Li18Hf7MnSi6O37 [C2/m] | ML-DFT (r2SCAN) | magnetisation μ0M 0.043 T
Nb3Au on Ge(001) | ML-r2SCAN with HSE06 band edges (remark: this method failed a lab check) | hole Schottky barrier 0.15 eV
Ga0.5In0.5P/Al0.25In0.75P heterojunction, (001) orientation, at the in-plane lattice constant of GaAs | ML-HSE06 with spin–orbit coupling | estimated Eg(second layer) 2.01 eV
Ca3Ga2Sn2 [Immm, No. 71] | ML-DFT (r2SCAN) | interband part of Im ε(ω) at a photon energy of 2 eV 17.2
Ti9Al7Si7SnRh7 [P4mm] | ML-DFT (r2SCAN) | interband part of Im ε(ω) at a photon energy of 3 eV 15.5
AlGaN2(0001)–ErH2 interface | ML-r2SCAN with HSE06 band edges (remark: this method failed a lab check; 4f levels left out) | hole Schottky barrier 3.26 eV
Mn2Tl9V4PO20 [Ibca, No. 73] | ML-DFT (r2SCAN) | phonon free energy Fph(1000 K) -331 meV/atom
Zr5Ti13Au9Ge12 [P3m1, No. 156] | ML-DFT (r2SCAN) | net magnetization 0.001 μ_B/atom
Y6RuIr5 [Immm, No. 71] | ML-DFT (r2SCAN) | small-sphere absorption in water over the 700–1350 nm range 4.16 μm²/μm³
LiZnRhF6 [P42nm] | ML-DFT (r2SCAN) | zero-point vibrational energy (ZPVE) 55.4 meV/atom
Sr2CoPaO6 [P-1, No. 2], neutral Vac_Pa, Pa-rich | ML-r2SCAN+U | change in total magnetic moment 1.43 μB
Ba2PtAu3Bi4 [P-4m2, No. 115] | ML-r2SCAN+rVV10 | small-sphere absorption in water over the 400–700 nm range 18.1 μm²/μm³